Estimates, from a fitted model

# ML-estimated energy gap [electronvolts]; ML-estimated volume per atom [Å³]
Si₀.₀₆Ge₀.₉₄ is 0.78 22.4
BiSbSe2O is 0.69 23.2
CdP₃.₈Cu₀.₂ (P2₁/c, monoclinic) is 1.29 20.6
Ta₀.₀₁Nb₀.₉₉O₀.₈₉Br is 1.09 19.45
Nd₆TeO₁₂ is 4.10 14.83
TbAl₀.₁₈In₂.₈₂S₆ is 1.44 22.0
Rb₆Br₂.₄Cl₁.₆O is 3.38 35.5
As2Se0.05Te2.95 is 0.67 28.3